Every entry in this file is a machine-learned estimate of what the listed functional would return, not a calculated or measured result. Some random noise has been added.

The short answer is that the ML-estimated r2SCAN energy of segregation (dopant at the optimal interface site minus dopant in the semiconductor) for the Sb_Ge substitutional defect at the La5Si3/Ge(001) interface (remark: an idealized interface) is -1.57 eV.
What does ML-estimated r2SCAN give for the dopant segregation energy (best interface site relative to the semiconductor interior, negative if the interface is preferred) of the F interstitial at the buried interface of LaPd3-covered Si(001) (remark: an idealized interface)? about -1.5 eV.
Modelling the TiN/Si(001) heterointerface hosting interstitial Cu (remark: an idealized interface) with ML-estimated r2SCAN, one finds that the dopant segregation energy (positive if the dopant prefers the semiconductor interior to every interface site) is about -1.2 eV.
Modelling the O_i defect at an interface site in the Ca5Ge3/SiGe(001) stack (remark: an idealized interface) with ML-estimated r2SCAN, one finds that the segregation energy (dopant energy at the best interface site minus that inside the semiconductor) is -2.5 eV.
We consider an interface between Nb3Ge (A15) and Si(001) containing one Cr atom in an interstitial position (remark: an idealized interface), for which the ML-estimated r2SCAN interfacial dopant segregation energy is -2.0 eV.
If ML-estimated r2SCAN is used for Li at an interstitial site at the interface of Ge(111) with an overlayer of MoAl5 (remark: an idealized interface), the resulting interfacial dopant segregation energy is about -1.0 eV.
Evaluating the segregation energy (best interface site versus semiconductor bulk, negative values favour pile-up) for an interface between V3Ge (relaxed from COD 1538974) and Ge(110) containing the F_i defect (remark: an idealized interface) with ML-estimated r2SCAN gives -1.58 eV.
Entry for the F interstitial at the interface that Si(001) forms with amorphous In0.9P0.1O1.6 (remark: an idealized interface; a learned potential made the glass): ML-estimated r2SCAN segregation energy (negative when the best interface site is more stable than a site inside the semiconductor) = -2.4 eV.
Density functional theory with ML-estimated r2SCAN puts the interface segregation energy (referenced to the dopant inside the semiconductor, negative if the best interface site attracts it) for a single Zn atom replacing Si at the interface between Mg (hcp) and Si(001) (remark: an idealized interface) at -2.2 eV.
The entry for a single Mo interstitial at the interface of Si(110) with an overlayer of Ti2Cu3 (remark: an idealized interface) records the ML-estimated r2SCAN energy of segregation (dopant at the optimal interface site minus dopant in the semiconductor) as about -2.27 eV.
In ML-estimated r2SCAN, the dopant segregation energy (positive if the dopant prefers the semiconductor interior to every interface site) associated with Ti3Pt5 on Si(110) with an interstitial F atom at the interface (remark: an idealized interface) is -1.13 eV.
For the segregation energy per dopant atom of the Ni2Ge/Si(110) heterointerface hosting Zn on the Si sublattice (remark: an idealized interface), ML-estimated r2SCAN yields -1.7 eV.
For Te substituting for Si at the interface of Si(111) with an overlayer of YS (remark: an idealized interface), the ML-estimated r2SCAN interface segregation energy (lowest-energy interface site minus semiconductor bulk site) is about -1.88 eV.
Note on one Bi atom in place of a host Ge atom at the HfSn/Ge(001) interface (remark: an idealized interface): segregation energy (dopant energy at the best interface site minus that inside the semiconductor) with ML-estimated r2SCAN is -1.66 eV.
